Surrogate-model predictions

α-Al2O3, Ag substituting for Al adjacent to the C_Al substitutional defect
functional: ML-predicted HSE06
remark: shallow levels aren't counted
ε(+1/0) above the valence band maximum: 1.18 eV

diamond cubic Si (Fd-3m), first-neighbour pair formed by interstitial Cu and Sb at a site normally held by Si
functional: ML-HSE06
remark: shallow levels aren't counted
energy of the +2/+1 transition above the valence band top: 0.63 eV

crystalline InGaZnO4, with Ga and Zn ordered in rows, Cr at an interstitial site adjacent to one Zr atom in place of a host Ga atom
functional: ML-HSE06
remark: shallow levels aren't counted
E(+4/+3) − E_VBM: 0.84 eV

cubic GaAs, As on the Ga site paired with a vacancy on the As site
functional: ML-predicted HSE06
remark: shallow levels aren't counted
transition level above valence band (+2/+1): 0.16 eV

4H-SiC (P63mc), B on Si's site next to Nb on C's site
functional: ML-HSE06
remark: shallow levels aren't counted
position of the +2/+1 level above the VBM: 0.11 eV

diamond, nearest-neighbor pair of Te at a C site and Nb at a C site
functional: ML-HSE06
remark: shallow levels aren't counted
ε(+3/+2) referenced to the valence band edge: 0.93 eV

cubic BN, Zr at a B site beside substitutional P on the B sublattice
functional: surrogate HSE06
remark: shallow levels aren't counted
thermodynamic 0/-1 level above the valence band: 4.89 eV

low quartz (SiO2), Hf_Si-P_O pair
functional: ML-HSE06
remark: shallow levels aren't counted
ε(0/-1) referenced to the valence band edge: 4.04 eV